Rough figures, taken from calculations and perturbed at random

crystal, space group, case, functional, remark, result
HfZrO4, Pc, "W_Hf-Y_Hf pair, an ordered alloy", approximate HSE06, -, binding energy with pair and constituents neutral 2.51 eV
wurtzite ZnO, P63mc, Mg on Zn's site next to interstitial Li, approximate HSE06, -, complex binding energy with E_F at mid-gap 0.24 eV
α-quartz SiO2, -, one F atom in an interstitial position directly beside substitutional Zr on the Si site, approximate HSE06, Zr_Si–F_i(+1) can rearrange into a lower defect; Zr_Si–F_i can rearrange into a lower defect; the host may rearrange around Zr_Si–F_i(+1); F_i(+1) can rearrange into a lower defect; F_i can rearrange into a lower defect, binding energy when E_F lies at the valence band's top 0.74 eV
4H-SiC, -, nearest-neighbor pair of the C vacancy and Mg on the Si site, approximate HSE06, -, association energy for Mg_Si(-2) + v_C(0) → Mg_Si–v_C(-2) 1.88 eV
"SiGe, ordered as zinc blende (the real alloy is random)", -, C on Si's site next to Sn on Ge's site, approximate HSE06, C_Si–Sn_Ge(0) can rearrange into a lower defect; C_Si(0) can rearrange into a lower defect; Sn_Ge(0) can rearrange into a lower defect, binding energy of the complex formed via C_Si(0) + Sn_Ge(0) → C_Si–Sn_Ge(0) 0.28 eV
zinc-blende GaAs, -, nearest-neighbor pair of interstitial H and C replacing an As atom, approximate HSE06, -, binding energy with the Fermi level at the conduction band's bottom 0.74 eV
bixbyite In2O3, -, F_O substitutional defect and Zn at a site normally held by In on neighbouring sites, approximate HSE06, -, E_B (neutral) 2.55 eV
theta-Al2O3, -, nearest-neighbor pair of the oxygen vacancy and gallium at an aluminum site, approximate HSE06, -, energy released by the reaction Ga_Al(0) + v_O(0) → Ga_Al–v_O(0) 1.07 eV